Machine-learning estimates, not calculations

Q: What does ML-r2SCAN+rVV10 give for Mn2Au (001) (I4/mmm) on a SrMg (100) (Pm-3m) substrate?
A: The work per unit area to separate the interface into two free surfaces is 2.29 J/m^2.

Task: estimate the ML-r2SCAN+rVV10 result for PdSi (111) (Pnma) on a La (0001) (P6_3/mmc) substrate.
Answer: work per unit area to separate the interface into two free surfaces 2.84 J/m^2

Q: What does ML-r2SCAN+rVV10 give for BaZnOS (010) (Cmcm) on a CdS (100) (F-43m) substrate?
A: The work per unit area to separate the interface into two free surfaces is 0.91 J/m^2.

Q: What does ML-r2SCAN+rVV10 give for Ag (111) (Fm-3m) on a GaF3 (0001) (R-3c) substrate (remark: this method failed a lab check: work of separation)?
A: The work per unit area to separate the interface into two free surfaces is 0.46 J/m^2.

Q: What does ML-r2SCAN+rVV10 give for MgCu2 (100) (Fd-3m) on a NiSi (011) (Pnma) substrate?
A: The work per unit area to separate the interface into two free surfaces is 2.86 J/m^2.

Q: What does ML-r2SCAN+rVV10 give for W2C (010) (Pbcn) on a Ni (110) (Fm-3m) substrate?
A: The work per unit area to separate the interface into two free surfaces is 4.53 J/m^2.

Task: estimate the ML-r2SCAN+rVV10 result for MgBe2N2 (0001) (P-3m1) on an AlF3 (01-12) (R-3c) substrate.
Answer: work per unit area to separate the interface into two free surfaces 0.43 J/m^2

Task: estimate the ML-r2SCAN+rVV10 result for ScPd3 (111) (Pm-3m) on a TiSe2 (0001) (P-3m1) substrate.
Answer: work per unit area to separate the interface into two free surfaces 1.55 J/m^2

Q: What does ML-r2SCAN+rVV10 give for B-terminated ScB2 (11−21) covered by AgMg (110) (remark: this method has passed no lab check, and failed one on pairs that react)?
A: The reversible work per unit area to separate the interface into two free surfaces is 2.45 J/m^2.

Task: estimate the ML-r2SCAN+rVV10 result for Ni3C (01-12) (R-3c) on a Ca2GeO4 (100) (Pnma) substrate (remark: this method failed a lab check: work of separation).
Answer: work per unit area to separate the interface into two free surfaces 1.18 J/m^2

Q: What does ML-r2SCAN+rVV10 give for YbIn (110) (Pm-3m) on a Zr3AlN (001) (Cmcm) substrate?
A: The work per unit area to separate the interface into two free surfaces is 2.24 J/m^2.

Task: estimate the ML-r2SCAN+rVV10 result for YB2 (10-11) (P6/mmm) on a HfS2 (0001) (P-3m1) substrate (remark: this method failed a lab check: work of separation).
Answer: work per unit area to separate the interface into two free surfaces 1.21 J/m^2

Q: What does ML-r2SCAN+rVV10 give for KAgO (101) (I4/mmm) on a Ba3MgNb2O9 (0001) (P-3m1) substrate?
A: The work per unit area to separate the interface into two free surfaces is 0.99 J/m^2.

Task: estimate the ML-r2SCAN+rVV10 result for YPt2 (100) (Fd-3m) on a Ta4AlC3 (0001) (P6_3/mmc) substrate.
Answer: work per unit area to separate the interface into two free surfaces 4.12 J/m^2

Q: What does ML-r2SCAN+rVV10 give for HfSi (001) (Pnma) on a BiOI (001) (P4/nmm) substrate (remark: this method failed a lab check: work of separation)?
A: The work per unit area to separate the interface into two free surfaces is 0.58 J/m^2.

Task: estimate the ML-r2SCAN+rVV10 result for Na2S (111) (Fm-3m) on a Na2O (110) (Fm-3m) substrate.
Answer: work per unit area to separate the interface into two free surfaces 0.67 J/m^2

Q: What does ML-r2SCAN+rVV10 give for TaSe3 (10-1) (P2_1/m) on a PtTe (0001) (R-3m) substrate?
A: The work per unit area to separate the interface into two free surfaces is 0.32 J/m^2.

Q: What does ML-r2SCAN+rVV10 give for Y2C3 (110) (I-43d) on a LaInO3 (001) (Pnma) substrate (remark: this method failed a lab check: work of separation)?
A: The work per unit area to separate the interface into two free surfaces is 2.62 J/m^2.

Task: estimate the ML-r2SCAN+rVV10 result for TiAlN2 (110) (P4/mmm) [rock salt (100)] on a TiAl (001) (P4/mmm) substrate.
Answer: work per unit area to separate the interface into two free surfaces 2.97 J/m^2

Q: What does ML-r2SCAN+rVV10 give for Pd4Se (100) (P-42_1c) on a TiO2 (101) (I4_1/amd) substrate (remark: this method failed a lab check: work of separation)?
A: The work per unit area to separate the interface into two free surfaces is 1.04 J/m^2.

Task: estimate the ML-r2SCAN+rVV10 result for YCuO2 (11-22) (P6_3/mmc) on a Li2S (110) (Fm-3m) substrate.
Answer: work per unit area to separate the interface into two free surfaces 1.07 J/m^2

Q: What does ML-r2SCAN+rVV10 give for NdMg2 (110) (Fd-3m) on a Mo3Ga (110) (Pm-3n) substrate?
A: The work per unit area to separate the interface into two free surfaces is 3.34 J/m^2.

Q: What does ML-r2SCAN+rVV10 give for Pt2Si3 (0001) (P6_3/mmc) on a Co2FeAl (111) (Fm-3m) substrate?
A: The work per unit area to separate the interface into two free surfaces is 4.93 J/m^2.

Task: estimate the ML-r2SCAN+rVV10 result for Pbcn Mo2C(101) on Pm-3m CoAl(111).
Answer: work per unit area to separate the interface into two free surfaces 5.14 J/m^2